Crystal	Space group	Functional	ε′(633 nm)
cubic Hf3V3Si7Ni8Ag8	Fm-3m, cubic	ML-r2SCAN	3.1
orthorhombic Al2CoNi2Ir	Cmmm, orthorhombic	ML-r2SCAN	-4.7
hexagonal BaRh3Al2	P6/mmm, hexagonal	ML-r2SCAN	-6.3
orthorhombic Sr2Mg5Al4	Fmmm, orthorhombic	ML-r2SCAN	-11.0
hexagonal Sr2Cu10Ni8SnAu2	P6_3/mmc, hexagonal	ML-r2SCAN+rVV10	-5.2
monoclinic Nb2Sc2Pd	C2/m, monoclinic	ML-r2SCAN	-5.2
Mg3Rh2Ga9	Immm	ML-r2SCAN	-1.4
orthorhombic YPd5Pt	Cmcm, orthorhombic	ML-r2SCAN	-4.0
orthorhombic Y3Sn3Ge2	Cmcm, orthorhombic	ML-r2SCAN	-2.7
orthorhombic AgPtPSe2	Cmc2_1, orthorhombic	ML-r2SCAN	12.0
orthorhombic Y3Au2Ge3	Cmcm, orthorhombic	ML-r2SCAN	5.4
tetragonal MgSc3Fe4	P4/mmm, tetragonal	ML-r2SCAN	-2.3
rhombohedral Rh2ZnB	R3m, rhombohedral	ML-r2SCAN	0.2
orthorhombic TaPdB	Cmcm, orthorhombic	ML-r2SCAN	6.0
orthorhombic NiIr5Ga6	Pmm2, orthorhombic	ML-r2SCAN	-0.6
La2PdAu3Al4	P-4m2	ML-r2SCAN	-4.2
tetragonal Hf2NbAu	P4/mmm, tetragonal	ML-r2SCAN	-3.4
Sc4ZrV	P4/mmm	ML-r2SCAN	-2.0
Pt7InGe2	I4/mmm	ML-r2SCAN	-5.2
VMnIrZn	F-43m	ML-r2SCAN	6.2
rhombohedral La3Mg8Zn9Ge2Ru	R-3m, rhombohedral	ML-r2SCAN	-6.9
tetragonal HfPt2Al9	I4_1/amd, tetragonal	ML-r2SCAN	-5.8
cubic ZrCuAgIn	F-43m, cubic	ML-r2SCAN	3.3
monoclinic Sn6Ge5O	C2/m, monoclinic	ML-r2SCAN	9.0
orthorhombic BaCaSi3	Cmcm, orthorhombic	ML-r2SCAN	0.4
orthorhombic Al8Zn3B2Mo3H2	Cmmm, orthorhombic	ML-r2SCAN	12.3
monoclinic Hf4Ni3Ir	Pm, monoclinic	ML-r2SCAN	0.7
tetragonal AlRhPt6	P4/mmm, tetragonal	ML-r2SCAN	-13.0
Zr3Be2Au3	P-62m	ML-r2SCAN	0.4
monoclinic Sc3Ta2TiN6	C2/m, monoclinic	ML-r2SCAN	-10.9
monoclinic Sr3Nb2Sn4	C2/m, monoclinic	ML-r2SCAN	5.9
rhombohedral Hf2AsS2	R-3m, rhombohedral	ML-r2SCAN+rVV10	5.4